Values estimated by a neural network for materials that may not exist.

Task: estimate the ML-r2SCAN+rVV10 with HSE06 band edges result for a Cl dopant on a S site in Bi2AsS2 (C2/m) (remark: further charges may be stable).
Answer: transition level above valence band (+1/0) 0.62 eV

Q: What does ML-r2SCAN with HSE06 band edges give for a Cu dopant on a Zn site in Zn8Se7O (F-43m) (remark: further charges may be stable)?
A: The transition level above valence band (+1/0) is 0.15 eV.

Q: What does ML-HSE give for Cl on O's site in YScO3 (Ibca) (remark: further charges may be stable)?
A: The transition level above valence band (+1/0) is 4.76 eV.

Q: What does ML-DD-RSH-CAM give for a H interstitial in Ba3SbN (P6_3/mmc) (remark: further charges may be stable)?
A: The transition level above valence band (+1/0) is 1.40 eV.

Task: estimate the ML-HSE result for a H interstitial in SiOF2 (Pbcm) (remark: further charges may be stable).
Answer: transition level above valence band (+1/0) 5.53 eV

Task: estimate the ML-r2SCAN+rVV10 with HSE06 band edges result for a N dopant on a S site in K2Au2SnS4 (P-1) (remark: further charges may be stable).
Answer: transition level above valence band (+1/0) 0.11 eV

Task: estimate the ML-r2SCAN+rVV10 with HSE06 band edges result for a F dopant on an O site in PdGeO4 (C2/m) (remark: further charges may be stable).
Answer: transition level above valence band (+1/0) 2.01 eV

Q: What does ML-r2SCAN+rVV10 with HSE06 band edges give for a P dopant on a S site in NdTmS3 (P2_1/m) (remark: further charges may be stable; 4f levels left out)?
A: The transition level above valence band (+1/0) is 0.67 eV.

Q: What does ML-r2SCAN+rVV10 with HSE06 band edges give for a Te vacancy in Ca2Mg2Zn3CdTe4S4 (C2/c) (remark: further charges may be stable)?
A: The transition level above valence band (+1/0) is 1.05 eV.

Q: What does ML-HSE give for Ba on Cd's site in MgCd3Se4 (P-43m) (remark: further charges may be stable)?
A: The transition level above valence band (+1/0) is 0.05 eV.

Q: What does ML-HSE give for Zr on Y's site in Y3Al5O12 (Ia-3d) (remark: further charges may be stable)?
A: The transition level above valence band (+1/0) is 4.96 eV.

Q: What does ML-HSE give for O vacancy in HfTi2O6 (Pbcn) (remark: further charges may be stable)?
A: The transition level above valence band (+1/0) is 4.09 eV.